Estimates, from a fitted model

Columns: ML-estimated highest zone-center phonon frequency [THz]; ML-estimated formation enthalpy [eV/atom]; ML-estimated rigidity [gigapascals]; ML-estimated linear thermal expansion coefficient [10⁻⁶ K⁻¹]; ML-estimated Debye temperature [kelvin]
NbSe0.25Te0.75O5 is 30.4, -2.0, 39.3, 8.9, 362
Sr2B6O11 is 46.4, -2.9, 41.6, 13.7, 510
In0.28Ga0.72As is 7.84, -0.37, 39.4, 6.2, 304
BaNi2 is 7.27, -0.06, 19.2, 14.7, 177
Ca2V0.27P1.73O7 is 34.7, -3.1, 46.2, 8.1, 543
Fe6Hg3Sb4Se18 is 7.90, -0.31, 15.8, 12.7, 176
CrH3 is 53.5, 0.09, 62, 18.4, 653
V4InTe8 [F-43m] is 7.98, -0.49, 22.9, 13.2, 195
SrTi0.36Hf0.64O3 is 24.3, -3.6, 101, 8.2, 484
TlTe2Pb is 3.68, -0.30, 15.4, 19.2, 130
CeCd0.28Zn0.42Sb2 is 5.67, -0.8, 31.1, 15.0, 219
Cs4CoMoC8N8F3 is 58.7, -0.63, 12.0, 21.0, 214
BaZrS0.35Se2.65 [Pnma] is 9.60, -1.9, 29.2, 13.8, 232
Cs2KTm0.1Lu0.9F6 is 13.9, -3.6, 17.6, 27.2, 229
HgIrS3 is 11.8, -0.37, 34.0, 9.1, 216
Bi2Hf2W7O28 is 30.9, -2.3, 37.4, 1.2, 301
TiZr2C3 is 18.2, -1.0, 173, 7.6, 752
Cd0.63Ca0.37O is 13.3, -2.1, 54, 14.0, 399
Na0.49Li0.51VO3 is 29.9, -2.4, 23.2, 19.7, 398
DyRh2B2C [I4/mmm] is 33.2, -0.61, 65, 6.8, 366
Gd4GeO8 is 21.6, -3.4, 62, 9.0, 391
Na4CdP2 is 10.1, -0.44, 13.5, 25.9, 272
Si0.85Ge0.15C is 27.1, -0.31, 189, 2.7, 1021
Fe0.51Co0.49Sb2S4 [Pnma] is 10.9, -0.37, 21.0, 13.7, 250